Properties predicted by machine learning for real and hypothetical materials (not first-principles results).

According to ML-HSE06 + SOC, Si0.5625Ge0.4375/Si0.875Ge0.0625Sn0.0625 on In0.25Ga0.75As(110) (remark: this method failed a lab check) has an electron barrier from the first layer into the second of -0.06 eV.
At the ML-HSE06 + SOC level, MgS0.9375Se0.0625/ZnSe on In0.25Ga0.75As(001) (remark: this method failed a lab check) shows an electron barrier from the first layer into the second of -0.63 eV.
At the ML-HSE06 + SOC level, the AlP/Al₀.₆₈₇₅Ga₀.₃₁₂₅As₀.₃₇₅P₀.₆₂₅ heterojunction, (001) orientation, at the in-plane lattice constant of GaAs (remark: this method failed a lab check) shows an electron barrier from the first layer into the second of 0.30 eV.
At the ML-HSE06 + SOC level, the HgₓMg₁₋ₓTe (x = 0.6875)/ZnₓCd₁₋ₓTe (x = 0.5) heterojunction, (001) orientation, at the in-plane lattice constant of CdTe (remark: this method failed a lab check) shows an electron barrier from the first layer into the second of 0.73 eV.
At the ML-HSE06 + SOC level, the ZnₓMg₁₋ₓSe (x = 0.25)/Al₀.₆₈₇₅Ga₀.₃₁₂₅As₀.₅₆₂₅Sb₀.₄₃₇₅ heterojunction, (001) orientation, at the in-plane lattice constant of InP (remark: this method failed a lab check) shows an electron barrier from the first layer into the second of 0.27 eV.
At the ML-HSE06 + SOC level, the In₀.₁₈₇₅Ga₀.₈₁₂₅As₀.₆₈₇₅Sb₀.₃₁₂₅/In₀.₁₈₇₅Al₀.₈₁₂₅As₀.₈₇₅Sb₀.₁₂₅ heterojunction, (001) orientation, at the in-plane lattice constant of InP (remark: this method failed a lab check) shows an electron barrier from the first layer into the second of 0.58 eV.
At the ML-HSE06 + SOC level, Zn0.1875Cd0.8125Te/Zn0.25Cd0.5625Mg0.1875Te on CdTe(001) (remark: this method failed a lab check) shows an electron barrier from the first layer into the second of 0.19 eV.
At the ML-HSE06 + SOC level, the InₓGa₁₋ₓP (x = 0.5)/GaAs₀.₁₂₅P₀.₅Sb₀.₃₇₅ heterojunction, (110) orientation, at the in-plane lattice constant of Ge (remark: this method failed a lab check) shows an electron barrier from the first layer into the second of 0.09 eV.